Surrogate-model predictions

[estimated HSE06 hybrid DFT] CaF₂ [#225], calcium-site indium paired with calcium-site sodium (remark: shallow levels aren't counted): trap level Et − Ev (0/2-) = 8.13 eV
[surrogate HSE06 hybrid DFT] 4H-SiC [P63mc], Be on C's site next to Sc on Si's site (remark: shallow levels aren't counted): trap level Et − Ev (1-/2-) = 1.97 eV
[ML-predicted HSE06 hybrid DFT] ordered Hf₀.₅Zr₀.₅O₂ [#7], cobalt interstitial paired with the nitrogen interstitial, an ordered alloy (remark: shallow levels aren't counted): trap level Et − Ev (4+/3+) = 1.56 eV
[ML-predicted HSE06 hybrid DFT] beta-N₄Si₃ [#176], silicon-site strontium paired with a silicon-site vacancy (remark: shallow levels aren't counted): trap level Et − Ev (0/1-) = 1.53 eV
[ML-predicted HSE06 hybrid DFT] zinc-blende SeZn, zinc-site sodium paired with selenium-site phosphorus (remark: shallow levels aren't counted): trap level Et − Ev (0/1-) = 0.8 eV
[ML-predicted HSE06 hybrid DFT] low quartz (O₂Si), oxygen-site selenium paired with an oxygen interstitial (remark: shallow levels aren't counted): trap level Et − Ev (1+/0) = 2.3 eV
[ML-HSE06 hybrid DFT] monoclinic HfO₂ [#14], oxygen-site bromine paired with oxygen-site sulfur (remark: shallow levels aren't counted): trap level Et − Ev (5+/3+) = 1.31 eV
[ML-HSE06 hybrid DFT] w-AlN, nitrogen-site arsenic paired with the chlorine interstitial (remark: shallow levels aren't counted): trap level Et − Ev (3+/2+) = 0.37 eV
[estimated HSE06 hybrid DFT] α-Al₂O₃, copper interstitial paired with the copper interstitial (remark: shallow levels aren't counted): trap level Et − Ev (4+/3+) = 2.1 eV
[ML-estimated HSE06 hybrid DFT] Si2N2O [Cmc21], P on Si's site next to W on Si's site (remark: shallow levels aren't counted): trap level Et − Ev (1+/0) = 4.38 eV
[ML-estimated HSE06 hybrid DFT] ZB AsGa, gallium-site tungsten paired with a gallium-site vacancy (remark: shallow levels aren't counted): trap level Et − Ev (1+/0) = 0.23 eV
[surrogate HSE06 hybrid DFT] wurtzite OZn [#186], zinc-site sodium paired with zinc-site sodium (remark: shallow levels aren't counted): trap level Et − Ev (1-/2-) = 0.49 eV